Estimates, from a fitted model

Each compound, then its ML-estimated fundamental band gap [electronvolts]
AlCoBO₄: 3.9
CeTlTeS: 1.5
AgH₈C₅N₂O₂: 3.3
Sr₀.₁Ca₁.₉CdP₂: 1.9
K₃.₆Rb₀.₄Hf₃Se₁₄: 2.0
Ca₀.₉₆Sr₀.₀₄Ni₄O₈: 0.8
HoTeSeNO5: 3.9
ZnAl2Se3.4Te0.6: 3.1